Approximate values from a learned model (not first-principles results):

When MgBrF3 (P-6m2) is calculated with ML-PBE0, the electronic permittivity is 2.30. When trigonal SrCu2GeSe4 (No. 152) is calculated with ML-r2SCAN and r2SCAN+rVV10, the electronic permittivity is 8.7. When rhombohedral CaZr4(PSe4)6 (No. 148) is calculated with ML-DFT (r2SCAN), the electronic permittivity is 6.67. When monoclinic Ga3Ge9SbS18 (No. 8) is calculated with ML-r2SCAN and r2SCAN+rVV10, the electronic permittivity is 7.93. We ran ML-DFT (r2SCAN) on trigonal CaMgW2N4 (No. 164) and found that its electronic permittivity by r2SCAN is 10.8. We ran ML-DFT (r2SCAN) on Y6Al2InN9 (R-3) and found that its electronic permittivity is 6.68. When orthorhombic GdSc3O6 (No. 62) is calculated with ML-DFT (r2SCAN), the electronic permittivity by r2SCAN is 4.56. We ran ML-DFT (r2SCAN) on LaAuTeO6 (P-31c) and found that its electronic permittivity is 4.58. When monoclinic MnSiO4 (No. 8) is calculated with ML-hybrid DFT (HSE06), the electronic permittivity is 5.02. We ran ML-DFT (r2SCAN) on orthorhombic DyCrW3O12 (No. 33) and found that its electronic permittivity is 3.68. When rhombohedral AlFe2Ag4SF9 (No. 146) is calculated with ML-hybrid DFT (HSE06), the electronic permittivity is 3.21. We ran ML-r2SCAN and r2SCAN+rVV10 on monoclinic RbNdSiS4 (No. 4) and found that its electronic permittivity is 4.31. We ran ML-r2SCAN and HSE06 on triclinic Ag2ZnAuF6 (No. 2) and found that its electronic permittivity is 3.19. When tetragonal LiCuO2 (No. 141) is calculated with ML-DFT (r2SCAN), the electronic permittivity by r2SCAN is 7.18. When orthorhombic RbZn2AlTe4 (No. 20) is calculated with ML-DFT (r2SCAN), the electronic permittivity by r2SCAN is 6.43. When PbMnTeO6 (P312) is calculated with ML-hybrid DFT (HSE06), the electronic permittivity is 4.89. When monoclinic Tl2Pb2Se3 (No. 15) is calculated with ML-DFT (r2SCAN), the electronic permittivity by r2SCAN is 13.6. We ran ML-hybrid DFT (HSE06) on orthorhombic Tl2In4S9 (No. 18) and found that its electronic permittivity is 7.00. We ran ML-DFT (r2SCAN) on orthorhombic LiBe2AlTe4 (No. 31) and found that its electronic permittivity is 6.32. We ran ML-r2SCANh on orthorhombic Rb6CuBiAs2S8 (No. 45) and found that its electronic permittivity is 4.09. We ran ML-r2SCAN+U and HSE06 on BaNiP2O7 (P-1) and found that its electronic permittivity is 2.82. When LaBi3S8 (Cm) is calculated with ML-DFT (r2SCAN), the electronic permittivity by r2SCAN is 9.2. When monoclinic Mg7Zn2(OH)Se2S6Br (No. 11) is calculated with ML-DFT (r2SCAN), the electronic permittivity by r2SCAN is 4.30. We ran ML-DFT (r2SCAN) on Gd8InAl7O24 (P-1) and found that its electronic permittivity by r2SCAN is 4.13.